Estimates, from a fitted model

compound | ML-estimated band gap [eV]
Ba0.4Ca2.6CoSb3 = 0.44
CoHSe2O8 = 3.00
Al0.97Ga0.03As0.56Sb0.44 = 1.65
EuIn2PbS5 = 1.50
K3VH6O7 = 4.08
CaY2S4 = 2.97
Co0.03Mn0.97I2 = 4.07
Cs2SeCl4 = 2.71
PdBiSCl2 = 1.11
Sb0.8Bi0.2AgOS = 1.70
ZnS0.9Se0.1 = 3.36
Ga1.7Cu0.3S3 = 2.51
MnSr3P2O10 = 2.22
WLa3Br3O6 = 3.58
GaCBr7 = 3.74
Li0.9Sc0.89Zr0.11O2 (I4_1/amd, no. 141) = 5.88
SnCdTl2S4 (Pmn2_1, no. 31) = 1.99
Na5GeP3 (Pnma, no. 62) = 1.69
Li0.016Zn0.984O = 3.29
Cs2WO0.3Cl5.7 = 1.38
Ag2MgGeSe4 = 1.85
SrGa2Se4 = 2.93
Tl0.68In0.9Sn0.32Se2 = 1.52
Zn0.75Cu0.25O = 2.44
CoCl2O6 = 4.61
Zn0.92In0.08S = 3.35
AlGdBa2Te5 = 1.52
AlK3O4F3 = 5.13
LaSI = 3.53
Nd7InO12 = 4.72
Na7MnSb3 = 0.92
LaBS2.97Se0.03 (Pna2_1, no. 33) = 2.84